Neural-network predictions for possibly hypothetical materials (not simulated directly):

When Ba2Sr2CdO5 in Pmc2_1, #26 is calculated with ML-r2SCAN+rVV10, the formation energy is -2.61 eV per atom.
When Y4Zn2SeS7 in P2_1/m, #11 is calculated with ML-r2SCAN+rVV10, the formation energy is -1.94 eV per atom.